Mn-Cr-Ag-Pt compound MnCr3Ag5Pt4 (No. 71) | ML-r2SCAN meta-GGA | plasma energy ħω_p 3.1 eV
Au-Co compound AuCo7 (No. 187) | ML-r2SCAN meta-GGA (remark: without LO-TO splitting) | highest-frequency Γ mode without LO–TO splitting 279 1/cm
Ni3Pd (P63/mmc), (10-10) surface | ML-DFT (PBEsol) | vacuum work function 4.9 eV
Ca-Cu-Zn compound Ca2Cu2Zn (No. 71) | ML-r2SCAN meta-GGA | plasma energy ħω_p 5.1 eV
Ba2Sn2GePbS6 (Pnma) | ML-r²SCAN and r²SCAN+rVV10 | ε∞ 7.6
thallium barium oxide (Tl2BaO4) (No. 1) | ML-r2SCAN meta-GGA (remark: without LO-TO splitting) | highest-frequency Γ mode without LO–TO splitting 564 1/cm
a-Ag–In–Te–Se (29 at.% Ag, 14 at.% In, 21 at.% Te and 36 at.% Se) | ML-r²SCAN+rVV10 (remark: a learned potential made the glass) | Young modulus 33 GPa
TiLu gate electrode on amorphous ZrO2 | ML-r2SCAN meta-GGA (remark: a learned potential made the glass) | work of adhesion Wad for rigid separation 4.7 J m-2
a-Si0.59Y0.33B0.08Ox | ML-r²SCAN+rVV10 (remark: a learned potential made the glass) | E_form -3.2 eV/atom
CaAg4W3O12 (P2/c) | ML-r2SCAN meta-GGA | ε∞ 4.9
ordered Na0.5Li0.5GdMgSiO4F2 (No. 142) | ML-HSE06 hybrid DFT | estimated band gap 6.4 eV
calcium nickel iridium oxide (Ca7NiIr2O12) (No. 155) | ML-r²SCAN+U | enthalpy of formation -2.5 eV/atom